{"formula": "HfO2 with a Cr3Pb metal gate", "xc": "ML-DFT (r2SCAN)", "remark": "a learned potential made the glass; this method failed a lab check", "metal gate effective work function [eV]": 4.13}
{"formula": "lanthanum manganese boride LaMn2B6", "sg": "P-62m", "xc": "ML-DFT (r2SCAN)", "ω_p [eV]": 2.20}
{"formula": "cesium sodium holmium fluoride Cs2NaHoF6", "sg": "Fm-3m", "xc": "ML-r2SCAN, quasi-harmonic to first order", "average linear CTE at room temperature (r2SCAN) [10⁻⁶/K]": 27.9}
{"formula": "calcium lanthanum aluminum oxide CaLaAl3O7", "sg": "Cmm2", "xc": "ML-DFT (r2SCAN)", "remark": "without LO-TO splitting", "maximum zone-center phonon frequency (no LO-TO splitting) [cm^-1]": 920}
{"formula": "melt-quenched amorphous niobium tellurium oxide (Te/(Nb+Te) = 0.33)", "xc": "ML-DFT (r2SCAN)", "remark": "a learned potential made the glass", "static dielectric constant ε_0": 25.7}
{"formula": "Pb(111) on RuO2(100) (rutile structure)", "xc": "ML-r2SCAN+rVV10", "remark": "this method failed a lab check", "interface separation energy [J m⁻²]": 1.23}
{"formula": "Pd-Ca compound Pd3Ca", "sg": "Pm-3m", "case": "(221)-oriented surface", "xc": "ML-DFT (r2SCAN)", "E_surf [J m⁻²]": 1.19}
{"formula": "BaTl4Zn6Bi2S12", "sg": "P2/m", "case": "Pb_{Tl} defect", "xc": "ML-r2SCAN with HSE06 band edges", "remark": "further charges may be stable", "charge-state transition level (+/0) referenced to the VBM [eV]": 1.65}
{"formula": "junction between LaGaO3 and KSb0.5Nb0.5O3 on SrTiO3(001)", "xc": "an ML model of a dielectric-dependent hybrid+SOC", "remark": "this method failed a lab check", "VBO (LaGaO3 − KNb0.5Sb0.5O3) [eV]": 0.32}
{"formula": "Ba3Ca2Si2N6", "sg": "C2/c", "case": "Pm_{Ca} defect", "xc": "ML-hybrid DFT (HSE06)", "remark": "further charges may be stable; 4f levels left out", "charge-state transition level (+/0) referenced to the VBM [eV]": 2.49}
{"formula": "Te3WO8", "sg": "Ima2", "xc": "ML-DFT (r2SCAN)", "effective hole mass [m0]": 3.9}
{"formula": "Sr2Hf7O16", "sg": "R-3", "xc": "ML-DD-RSH-CAM with spin-orbit coupling", "predicted VBM–CBM gap [eV]": 7.30}